# Approximate values from a learned model for materials that may not exist (not first-principles results)

[ML-r2SCAN] C9H8N4O2S (space group P-1, no. 2): static dielectric constant κ = 4.34
[ML-r2SCAN] Si(SeO3)2 (space group Pa-3): static dielectric constant κ = 7.0
[ML-r²SCAN+U+rVV10 and HSE06] CrF10V (space group P21/c, no. 14): static dielectric constant κ = 5.51
[ML-r2SCAN] O7P2SnZn (space group P21/c, no. 14): static dielectric constant κ = 12.7
[ML-r2SCAN] hafnium germanate (space group P42/mbc, no. 135): static dielectric constant κ = 17.0
[ML-r²SCAN+rVV10] AsGeInSi (space group Pmc21, no. 26): static dielectric constant κ = 14.7
[ML-r²SCAN+U+rVV10 and HSE06] Br4Li2Ni (space group Cmmm, no. 65): static dielectric constant κ = 8.5
[ML-r2SCAN] NdMg2TaO6 (space group Pc): static dielectric constant κ = 21.3
[ML-HSEsol] S15Se2Te3Zn20 (space group Pmn21, no. 31): static dielectric constant κ = 8.7
[ML-r²SCAN0] NaYF4 (space group I41/a): static dielectric constant κ = 8.5
[ML-r²SCAN and r²SCAN+rVV10] NaY(GaH4)4 (space group P-42m): static dielectric constant κ = 6.12
[ML-r2SCAN] PbMg39O40 (space group P-1): static dielectric constant κ = 12.6
[ML-r2SCAN] Cu2HgS2Se2Ti (space group C2, no. 5): static dielectric constant κ = 15.0
[ML-r2SCAN] GaO6SbZn2 (space group R3, no. 146): static dielectric constant κ = 15.6
[ML-r²SCAN and HSE06] LaO13Sc2Ti3V (space group P63/m, no. 176): static dielectric constant κ = 29.6
[ML-r²SCAN and HSE06] NO7Ta2 (space group P-1, no. 2): static dielectric constant κ = 20.8
[ML-r2SCAN] GaInMg2O6 (space group R3, no. 146): static dielectric constant κ = 11.6
[ML-r²SCAN+U and HSE06] sillenite-type bismuth silicon oxide: static dielectric constant κ = 44.4
[ML-r²SCAN+rVV10] C5H8O5N2 (space group P-1, no. 2): static dielectric constant κ = 4.33
[ML-r2SCAN] barium tellurate (space group I41/a, no. 88): static dielectric constant κ = 9.0
[ML-r²SCAN and r²SCAN+rVV10] DyHgRbTe3 (space group Cmcm, no. 63): static dielectric constant κ = 14.3
[ML-r2SCAN] Ba2Mg9S11Te3Y2 (space group Pna21, no. 33): static dielectric constant κ = 11.9
[ML-r2SCAN] AlB3C6La4 (space group I-43d, no. 220): static dielectric constant κ = 32.4
[ML-r2SCAN] CdHf2N4Zn (space group P-1, no. 2): static dielectric constant κ = 35.2